# ML estimates for possibly hypothetical materials

amorphous (SiO₂)₀.₉₁₉(Ga₂O₃)₀.₀₈₁; ML-r2SCAN+rVV10 (remark: a learned potential made the glass); formation energy per atom (E_form): -2.8 eV atom⁻¹
orthorhombic RuOs₂SiC(001) slab (space group Cmcm); ML-r2SCAN+rVV10; E_surf: 2.8 J/m²
Sn(100) on Ti-ended Ti2AlC(0001) (211 MAX structure); ML-r2SCAN+rVV10 (remark: this method failed a lab check); ideal work of separation (W_sep): 3.4 J/m²
orthorhombic Bi₂SO₆ (space group Cmc2₁); ML-r2SCAN meta-GGA; hole effective mass: 2.2 m_e
rhombohedral Ca₂NiSeO₆ (space group R3m); ML-r2SCAN+U; bulk elastic modulus: 144 GPa
rhombohedral Ta₂Nb₆V (space group R3m); ML-r2SCAN, from the Fermi surface; average plasma frequency: 4.8 eV
tetragonal AuLiZnSnSe₄ (space group I-4), Zn vacancy, defect formation energy minimized over growth conditions; ML-r2SCAN+rVV10 with HSE06 band edges (remark: further charges may be stable); energy of defect formation with the Fermi level at the gap centre: 1.2 eV
amorphous (B₂O₃)₀.₄₈₃(Al₂O₃)₀.₂₄₁(MgO)₀.₂₇₆; ML-r2SCAN with HSE06's shift (remark: a learned potential made the glass; this method failed a lab check); estimated Tauc gap: 6.8 eV
Ge/Si₀.₇₈₁₂₅Ge₀.₁₅₆₂₅Sn₀.₀₆₂₅ heterojunction, (001) orientation, at the in-plane lattice constant of Ge; ML-HSE06 + spin-orbit coupling (remark: this method failed a lab check); band offset CBM(second layer) − CBM(first layer): -0.5 eV
orthorhombic Nb₃MoInB₄ (space group Immm); ML-r2SCAN+rVV10; shear modulus of elasticity: 131 GPa
interface between Pt(001) and BaO(110); ML-r2SCAN+rVV10 with HSE06 band edges; n-SBH: 1.3 eV
amorphous Ga₁₁Ge₄₅Te₄₄; ML-r2SCAN+rVV10 (remark: a learned potential made the glass); formation energy per atom (E_form): 0.0 eV atom⁻¹